Estimates for ideal, clean interfaces

surrogate r2SCAN+rVV10 run on α-Pt2Si(101)/cubic Co2MnSi(111) finished: work of separation = 4.42 J/m²
surrogate r2SCAN+rVV10 run on Pm-3m HfRu(110) on Fm-3m K2SnCl6(110) (remark: this method failed a lab check: work of separation) finished: work of separation = 1.73 J/m²
surrogate r2SCAN+rVV10 run on cubic ScB12(111)/hexagonal Ta2AlC(0001) finished: work of separation = 8.03 J/m²
surrogate r2SCAN+rVV10 run on B2 ErMg(110)/trigonal Ta2C(0001) finished: work of separation = 3.27 J/m²
surrogate r2SCAN+rVV10 run on P42/mnm MgTa2O6(100) on R-3m AgScO2(01-12) finished: work of separation = 0.89 J/m²
surrogate r2SCAN+rVV10 run on rock-salt ThP(100)/tetragonal Hf3Te2(001) finished: work of separation = 0.72 J/m²
surrogate r2SCAN+rVV10 run on Pbcn V2C(110) on Im-3m V(100) finished: work of separation = 4.86 J/m²
surrogate r2SCAN+rVV10 run on cubic Ir(110)/cubic HfRu(100) finished: work of separation = 6.15 J/m²
surrogate r2SCAN+rVV10 run on orthorhombic Y4C5(010)/hexagonal HfB2(0001) finished: work of separation = 4.37 J/m²
surrogate r2SCAN+rVV10 run on B27-TiB(101)/rhombohedral SrCN2(01-12) (remark: this method failed a lab check: work of separation) finished: work of separation = 1.52 J/m²
surrogate r2SCAN+rVV10 run on rhombohedral MoB2(10-14)/hexagonal BaAg5(0001) finished: work of separation = 2.2 J/m²
surrogate r2SCAN+rVV10 run on tetragonal CoGa3(001)/cubic ZrMo2(100) finished: work of separation = 4.13 J/m²
surrogate r2SCAN+rVV10 run on Fd-3m ZrMo2(110) on Fdd2 Sr3P4(010) (remark: this method failed a lab check: work of separation) finished: work of separation = 2.62 J/m²
surrogate r2SCAN+rVV10 run on film of Au(001) on ZrO2(−111) (baddeleyite type) (remark: this method failed a lab check: a work of adhesion's change between two substrates) finished: work of separation = 0.86 J/m²
surrogate r2SCAN+rVV10 run on Fd-3m Lu2Ti2O7(110) on F-43m LiZnP(110) finished: work of separation = 0.66 J/m²
surrogate r2SCAN+rVV10 run on Pbcn V2C(110) on Fd-3m C(110) (remark: this method failed a lab check: work of separation) finished: work of separation = 6 J/m²
surrogate r2SCAN+rVV10 run on hcp Os(0001)/hcp Er(0001) finished: work of separation = 4.39 J/m²
surrogate r2SCAN+rVV10 run on rhombohedral Ti5Al2C3(0001)/trigonal TiSe2(0001) finished: work of separation = 2.88 J/m²
surrogate r2SCAN+rVV10 run on P4/mbm V3B2(110) on Fddd Ag2SO4(011) (remark: this method failed a lab check: work of separation) finished: work of separation = 2.65 J/m²
surrogate r2SCAN+rVV10 run on Pnma CaSnO3(010) on P4/nmm LaOF(100) finished: work of separation = 1.31 J/m²
surrogate r2SCAN+rVV10 run on P-3m1 PtSe2(0001) on I41/amd MoB(001) finished: work of separation = 1.36 J/m²
surrogate r2SCAN+rVV10 run on body-centered tetragonal In(101)/tetragonal ScPO4(100) (remark: this method failed a lab check: work of separation) finished: work of separation = 0.43 J/m²
surrogate r2SCAN+rVV10 run on cubic YIr2(111)/hexagonal Ti(0001) finished: work of separation = 4.26 J/m²
surrogate r2SCAN+rVV10 run on tetragonal Si3Ge(112) [diamond structure (110)]/cubic ErNiSb(110) finished: work of separation = 2.19 J/m²